Calculated results with some random noise added

We ran approximate HSE06 on Si on the Hf site beside Al on the Hf site in polar orthorhombic HfO2 (remark: the host may rearrange around Al_Hf–Si_Hf(+1)) and found that its fixed-charge binding energy (q = +1) is 0.44 eV. We ran approximate HSE06 on a complex of a hafnium atom occupying a silicon site and nitrogen at an oxygen site in α-quartz SiO2 and found that its binding energy in the neutral charge state is -0.53 eV.